Neural-network predictions for materials that may not exist (not calculations)

crystal & space group & case & functional & wavenumber below which vibrational modes carry 50% of the heat current [1/cm] \\
\hline
YDy₃S₆ & P2₁/m & at 300 K & ML-r²SCAN & 44.0 \\
Ba₂MgS₃ & Pnma & at 300 K & ML-r2SCAN+rVV10 & 40.1 \\
AgGa₂PS₂ & I4̄m2 & at 300 K & ML-r2SCAN+rVV10 & 69.8 \\
Li₃YMo₂O₆(AsO₄)₂ & P1̄ & at 300 K & ML-r²SCAN & 53.0 \\
alpha-BiTaO₄ & - & at 300 K & ML-r²SCAN & 52.9 \\
BaOsSbO₆ & P312 & at 300 K & ML-r²SCAN & 59.7 \\
K₃RbTh₂O₆ & C2/c & at 300 K & ML-r²SCAN & 45.6 \\
Er₂Si₂O₇ & Pnma & at 300 K & ML-r²SCAN & 53.5 \\
Mg₅Sn₄B₂N₈ & R3̄m & at 300 K & ML-r2SCAN+rVV10 & 71.4 \\
SrHfWO₆ & P3̄1c & at 300 K & ML-r²SCAN & 49.5 \\
NiB₃₂As₃₂ & P4̄3m & at 300 K & ML-r2SCAN+rVV10 & 95 \\
YOI & R3̄m & at 300 K & ML-r2SCAN+rVV10 & 53.9 \\
K₆OTe₂ & P3̄m1 & at 300 K & ML-r2SCAN+rVV10 & 37.1 \\
Rb₃(B₁₂H₁₂)Br & R3̄m & at 300 K & ML-r²SCAN & 35.2 \\
SrZn₂S₂ & I4₁/amd & at 300 K & ML-r2SCAN+rVV10 & 47.2 \\
Li₈TlPb₂BiO₁₂ & P1̄ & at 300 K & ML-r²SCAN & 42.2 \\